Q: What does ML-r2SCAN+rVV10 give for Ba2Hg5Sn3 (C2/m)?
A: The estimated band-gap energy is 0.00 eV.

Q: What does ML-HSE06 on a learned potential's paths give for In migration by the vacancy mechanism in TaInCu2Ge2O9 (P1) (charge: 3, path: the easiest)?
A: The migration barrier is 1.90 eV.

Task: estimate the ML-DFT (PBEsol) result for GaRbTe2 (#122).
Answer: formation energy per atom -0.64 eV atom⁻¹

Q: What does ML-DFT (r2SCAN) give for Ti4ON (#217)?
A: The electrical resistivity at 300 K is 79 μΩ·cm.

Task: estimate the ML-DFT (r2SCAN) result for the (041) face of Ti3SiB5 (#63).
Answer: electron work function 4.37 eV

Q: What does ML-r2SCAN, quasi-harmonic to first order give for SrCaNi6Ge8Ir6 (#187)?
A: The r²SCAN orientation-averaged coefficient of linear thermal expansion at 300 K is 9.8 10⁻⁶/K.

Task: estimate the ML-DD-RSH-CAM result for As vacancy in Ag2SiAs3 (C2/m) (remark: further charges may be stable).
Answer: donor level (0/+) above E_v 0.25 eV

Q: What does ML-r2SCAN with HSE06's shift give for amorphous 68Bi2O3-32P2O5 (mol%) (remark: a learned potential made the glass; this method failed a lab check)?
A: The estimated Tauc optical gap is 3.86 eV.